| crystal | space group | case | method | remark | result |
|---|---|---|---|---|---|
| amorphous Al₀.₇Y₀.₃O₁.₅ on a 4H-SiC substrate | - | - | ML-r²SCAN with hybrid band edges | a learned potential made the glass; this method failed a lab check | conduction band discontinuity (barrier for electrons) 0.84 eV |
| trigonal O₉Sb₂SrTa₂ | P31m | N_O | ML-r²SCAN with HSE06 band edges | further charges may be stable | (1+/0) thermodynamic transition level above the valence band edge 0.86 eV |
| monoclinic NaO₄ScSn | P2₁/c | Y_Na | ML-HSE06 | further charges may be stable | (1+/0) thermodynamic transition level above the valence band edge 4.33 eV |
| Y2Al2In | P4/mbm | - | ML-r2SCAN | - | plasma frequency ωp 3.34 eV |